Properties predicted by machine learning (not first-principles results)

When rhombohedral CuGa2Sc in R-3m is calculated with ML-DFT-r2SCAN, the imaginary dielectric function ε2 (interband only) at 1.25 eV is 27.4.
When Hf3W2B2 in P-1 is calculated with ML-DFT-r2SCAN, the cohesive energy per atom is 7.25 eV atom⁻¹.
When a neutral sulfur vacancy defect in orthorhombic HfS8Si2 in Pmmn (at the S-rich extreme) is calculated with ML-r2SCAN+rVV10, the ΔM_net is 0.00 μ_B.
When amorphous nickel-iridium-tantalum (64 at.% Ni, 23 at.% Ir and 13 at.% Ta) is calculated with ML-DFT-r2SCAN (remark: a learned potential made the glass), the average coordination number Z is 12.1.